A machine-learned model estimated all of the following values to approximate the stated functional; they are not calculations or measurements. Some random noise has been added.

For a defect pair of Sc incorporated on the W sublattice and C incorporated on the Se sublattice in 2H-tungsten diselenide, the binding energy (positive if they attract) (between neutral defects) expected from ML-estimated HSE06 is 0.4 eV.
For a system consisting of the Ta_i–S_As pair in cubic AsB (F-43m, No. 216), the ML-estimated HSE06 binding energy (positive if they attract) (between neutral defects) is 1.3 eV.
Within ML-estimated HSE06, the binding energy E_b for neutral defects (> 0 is attractive) for interstitial Mn adjacent to Zn substituting for Si in zircon-type HfSiO4 comes to 6.96 eV.
The ML-estimated HSE06 binding energy of the complex (neutral defects, positive means attraction) for a Bi–P defect pair (Bi_{Si}–P_{Si}) in zinc-blende SiC is 1.14 eV.
Property: E<sub>bind</sub> (energy cost of separating the pair) for neutral defects; system: the vacancy–Bi complex (V<sub>Cd</sub>–Bi<sub>Cd</sub>) in CdTe; ML-estimated HSE06 value: 1.4 eV.
With ML-estimated HSE06, the binding energy (positive if they attract) (between neutral defects) for the B interstitial complexed with the Cu interstitial (B_i–Cu_i) in gallium antimonide (GaSb) is 1.2 eV.
ML-estimated HSE06 puts the binding energy E_b (neutral defects, positive if bound) for the Cl_{Sb}–Znᵢ complex in gallium(III) antimonide-I at 1.52 eV.
We report the ML-estimated HSE06 pairing energy (positive means attraction) for neutral defects for the Se(O)–Zn(i) center in bixbyite In2O3 as 0.2 eV.
For a nearest-neighbor Cl_i–Se_S pair in 2H-WS2 (P6_3/mmc, #194), the E_bind for neutral defects (isolated defects minus complex) at the ML-estimated HSE06 level of theory is 0.3 eV.
Evaluating the binding energy (positive means attraction) for neutral pair from neutral constituents for Zr on In's site next to interstitial O in InGaZnO4 (P2/m, an ordered alloy) with ML-estimated HSE06 gives 1.5 eV.
The predicted binding energy of the complex (neutral pair from neutral constituents, energy cost of separating the pair) for a vacancy of As next to P on As's site in zinc-blende GaAs (F-43m), using ML-estimated HSE06, is 0.23 eV.
Within the ML-estimated HSE06 approximation, the defect-pair binding energy (all species neutral, positive for attraction) for the nearest-neighbour pair of a single Sn atom replacing Mo and an extra H atom on the monolayer in ML MoSe2 takes the value 1.81 eV.
Q: What is the ML-estimated HSE06 pairing energy (isolated neutral defects minus neutral pair, positive if bound) for the Zr adatom next to F on the S sublattice in ML MoS2? A: 3.50 eV.
System: Y substituting for Mo with an extra Cr atom on the monolayer as its nearest neighbour in ML MoS2; functional: ML-estimated HSE06; neutral-pair binding energy (positive when the pair is more stable than its separate neutral parts): 2.32 eV.
Using ML-estimated HSE06, we find that the binding energy (positive if they attract) (between neutral defects) for a Hf–Li defect pair (Hf_Sn–Li_i) in tetragonal SnO is 0.2 eV.
